Surrogate-model predictions

Compound & Space group & System & Theory & Result \\
\hline
HfO2 & Pca21 & Al on Hf's site next to Lu on Hf's site & surrogate HSE06 & binding energy of the complex for $\mathrm{Al_{Hf}}$[0] + $\mathrm{Lu_{Hf}}$[0] -> ($\mathrm{Al_{Hf}}$–$\mathrm{Lu_{Hf}}$)[0] (energy released on pairing) 1.26 eV \\
silicon-I & - & $\mathrm{Ge_{Si}}$–$\mathrm{O_{Si}}$ pair & estimated HSE06 & binding energy of the complex for neutral defects (energy released on pairing) 0.45 eV \\
zirconium silicate & I4$_1$/amd & $\mathrm{Al_{Si}}$–$\mathrm{Ba_{Zr}}$ pair & estimated HSE06 & binding energy of the complex for $\mathrm{Al_{Si}}$[0] + $\mathrm{Ba_{Zr}}$[0] -> ($\mathrm{Al_{Si}}$–$\mathrm{Ba_{Zr}}$)[0] (energy released on pairing) 0.55 eV \\
zinc-blende boron nitride & - & $\mathrm{La_{B}}$–$\mathrm{B_{i}}$ pair & ML-HSE06 & binding energy of the complex for $\mathrm{La_{B}}$[0] + $\mathrm{B_{i}}$[2−] -> ($\mathrm{La_{B}}$–$\mathrm{B_{i}}$)[2−] (energy released on pairing) 1.73 eV \\
m-zirconia & - & $\mathrm{Mg_{Zr}}$–$\mathrm{V_{Zr}}$ pair & estimated HSE06 & binding energy of the complex for $\mathrm{Mg_{Zr}}$[0] + $\mathrm{V_{Zr}}$[0] -> ($\mathrm{Mg_{Zr}}$–$\mathrm{V_{Zr}}$)[0] (energy released on pairing) 1.14 eV \\
beta-Si3N4 & P63/m & Ga on Si's site next to Li on Si's site & estimated HSE06 & binding energy of the complex for $\mathrm{Ga_{Si}}$[0] + $\mathrm{Li_{Si}}$[0] -> ($\mathrm{Ga_{Si}}$–$\mathrm{Li_{Si}}$)[0] (energy released on pairing) 0.71 eV \\
zinc-blende SiGe & F-43m & Se on Si's site next to interstitial F, an ordered alloy & ML-estimated HSE06 & binding energy of the complex for $\mathrm{Se_{Si}}$[+] + $\mathrm{F_{i}}$[−] -> ($\mathrm{Se_{Si}}$–$\mathrm{F_{i}}$)[0] (energy released on pairing) 0.54 eV \\
wurtzite aluminum nitride & - & $\mathrm{Be_{Al}}$–$\mathrm{N_{i}}$ pair & estimated HSE06 & binding energy of the complex for neutral defects (energy released on pairing) 2.89 eV \\